Machine-learning estimates, not calculations

{"formula": "4H-SiC", "case": "B substituting for Si next to a Cl interstitial", "xc": "ML-predicted HSE06", "Fermi-level-dependent binding energy at the valence band's top [eV]": 1.59}
{"formula": "monoclinic HfO2", "case": "extra F atom between lattice sites directly beside Cu at an interstitial site", "xc": "ML-HSE06", "pair binding energy (Cu_i(+1) + F_i(-1) → Cu_i–F_i(0)) [eV]": 0.64}
{"formula": "θ-Al2O3", "sg": "C2/m", "case": "nearest-neighbour configuration of interstitial Ni and C occupying one O site", "xc": "surrogate HSE06", "remark": "shallow levels aren't counted", "ε(-1/-2) referenced to the valence band edge [eV]": 5.28}